# ML estimates (not calculations)

Calculations on H on N's site in C8H6AgN3 (space group P21/c) with ML-hybrid DFT (HSE06) (remark: further charges may be stable) yield a (0/-) CTL above the VBM of 2.91 eV.

With ML-hybrid DFT (HSE06), we obtain for As vacancy in Cd2Ge2AsP3 (space group P2221) (remark: further charges may be stable) a (0/-) CTL above the VBM of 0.53 eV.

Calculations on Cr on Cu's site in CuInS2 (space group P63/mmc) with ML-hybrid DFT (HSE06) (remark: further charges may be stable) yield a (0/-) CTL above the VBM of 1.27 eV.

Calculations on C substituting for Sn in triclinic HgSn3Ag6Cd2Te12 (space group P1) with ML-r2SCAN with HSE06 band edges (remark: further charges may be stable) yield a (0/-) CTL above the VBM of 0.51 eV.

With ML-hybrid DFT (HSE06), we obtain for interstitial O in cubic ZrSr6O8 (space group Fm-3m) (remark: further charges may be stable) a (0/-) CTL above the VBM of 3.10 eV.

Calculations on Zr substituting for Pr in tetragonal PrOCl (praseodymium oxychloride) (space group P4/nmm) with ML-hybrid DFT (HSE06) (remark: further charges may be stable; 4f levels left out) yield a (0/-) CTL above the VBM of 5.93 eV.

With ML-hybrid DFT (HSE06), we obtain for Mn on Mg's site in Mg3WN4 (space group Pmn21) (remark: further charges may be stable) a (0/-) CTL above the VBM of 4.36 eV.

With ML-DD-RSH-CAM, we obtain for N vacancy in Cd2TaN3 (space group Cmc21) (remark: further charges may be stable) a (0/-) CTL above the VBM of 2.57 eV.